Machine-learning estimates, not calculations

hexagonal NiSb(0001)/orthorhombic BaZnOS(110) interface by surrogate r2SCAN+rVV10 (remark: this method failed a lab check: work of separation) -> work per unit area to separate the interface into two free surfaces 1.7 J/m²
cubic SrPd2(111)/tetragonal MnF2(100) interface by surrogate r2SCAN+rVV10 (remark: this method failed a lab check: work of separation) -> work per unit area to separate the interface into two free surfaces 1.2 J/m²